ML-DFT-HSE06 predicts that Nb3TeIBr3Cl3 (P-3m1) has an estimated bandgap energy of 1.50 eV.

ML-G0W0@HSE06 with spin-orbit coupling predicts that Li24PbMn3Cl32 (I4/mmm) has an estimated bandgap energy of 6.15 eV.

ML-DFT-HSE06 gives C8H6F3SbO (No. 2) an estimated bandgap energy of 4.07 eV.

ML-DFT-HSE06 gives CsCuBr2 (C2/c) an estimated bandgap energy of 3.76 eV.